{"formula": "tetragonal InGaSb2 (001) [zincblende (100)]/cubic barium telluride (100) junction", "xc": "ML-r²SCAN+rVV10 with HSE06 band edges", "barrier height for holes going from InGaSb2 to BaTe [eV]": 1.33}
{"formula": "cubic gallium arsenide (110)/cubic lead selenide (110) junction, lattice match 2", "xc": "ML-r²SCAN+rVV10 with HSE06 band edges", "barrier height for holes going from GaAs to PbSe [eV]": 0.18}
{"formula": "monoclinic niobium pentoxide (100)/tetragonal Rb2CaH4 (001) junction", "xc": "ML-r²SCAN+rVV10 with HSE06 band edges", "barrier height for holes going from Nb2O5 to Rb2CaH4 [eV]": -1.59}
{"formula": "cubic calcium sulfide (100)/tetragonal zinc cyanamide (110) junction", "xc": "ML-r²SCAN+rVV10 with HSE06 band edges", "barrier height for holes going from CaS to ZnCN2 [eV]": 1.04}
{"formula": "orthorhombic zinc chloride (010)/hexagonal potassium arsenide (0001) junction", "xc": "ML-r²SCAN+rVV10 with HSE06 band edges", "barrier height for holes going from ZnCl2 to K3As [eV]": -4.48}
{"formula": "tetragonal tin dioxide (100)/rhombohedral potassium lanthanum sulfide (10-11) junction", "xc": "ML-r²SCAN+rVV10 with HSE06 band edges", "barrier height for holes going from SnO2 to KLaS2 [eV]": -2.02}
{"formula": "orthorhombic germanium monosulfide (001)/rhombohedral bismuth telluride (0001) junction", "xc": "ML-r²SCAN+rVV10 with HSE06 band edges", "barrier height for holes going from GeS to Bi2Te3 [eV]": 0.31}
{"formula": "orthorhombic potassium sulfate (001)/rhombohedral Ba3As2O8 (01-12) junction", "xc": "ML-r²SCAN+rVV10 with HSE06 band edges", "barrier height for holes going from K2SO4 to Ba3As2O8 [eV]": -0.12}